ML-r2SCAN, from the Fermi surface gives Cr5SiB2 (I4/mcm) a mean plasma frequency of 1.99 eV.
ML-r²SCAN predicts that Pd2Zn5Al5 (Pm) has a plasma frequency of 5.51 eV.
ML-r²SCAN predicts that Ta2Zn4Ga2Fe3Ag (P4/mmm) has a plasma frequency of 3.08 eV.
ML-r²SCAN predicts that AuSbCu2 (C2/m) has a plasma frequency of 6.41 eV.
ML-r²SCAN predicts that Ru2Ni3Tc4Hf9 (R3) has a plasma frequency of 3.04 eV.
ML-r²SCAN predicts that La4CO3 (Cmmm) has a plasma frequency of 4.50 eV.
ML-r²SCAN gives Cu3CoIn24Ba4 (C2/m) a plasma frequency of 3.26 eV.
ML-r²SCAN predicts that Pd5Au (Cmmm) has a plasma frequency of 5.83 eV.
ML-r²SCAN predicts that Sc4LaAs3 (P4/mmm) has a plasma frequency of 2.72 eV.
ML-r²SCAN gives Sc4MgS2 (Cmcm) a plasma frequency of 2.41 eV.
ML-r²SCAN predicts that Zr3Cu4Sn4 (Immm) has a plasma frequency of 3.08 eV.
ML-r2SCAN+rVV10 gives La4Te2SeS (P2/m) a plasma frequency of 2.54 eV.
ML-r²SCAN predicts that Sn5Al2 (P-1) has a plasma frequency of 5.51 eV.
ML-r²SCAN predicts that Zr2Pd2Cu2SnZn (Pm) has a plasma frequency of 2.93 eV.
ML-r²SCAN gives BHf5Cu6 (P63/mcm) a plasma frequency of 2.55 eV.
ML-r²SCAN predicts that Sn2Ti4Hf3 (C2/m) has a plasma frequency of 1.74 eV.
ML-r2SCAN+rVV10 predicts that GaIn3Sb4 (P-43m) has a plasma frequency of 1.19 eV.
ML-r²SCAN gives LaAlZn4Ni3P2Pd6 (P-6m2) a plasma frequency of 3.88 eV.
ML-r²SCAN gives HfMg3Sb2In2 (P3m1) a plasma frequency of 3.19 eV.
ML-r²SCAN predicts that CoV3Ca2C2 (P-4m2) has a plasma frequency of 2.12 eV.
ML-r²SCAN predicts that InGa2 (P4/mmm) has a plasma frequency of 9.67 eV.
ML-r²SCAN gives Mn3Mo9C4 (P63/mmc) a plasma frequency of 2.00 eV.
ML-r²SCAN predicts that Rh4PtZn5 (P4/mmm) has a plasma frequency of 6.34 eV.
ML-r²SCAN gives Au5Sb3 (Cmmm) a plasma frequency of 6.71 eV.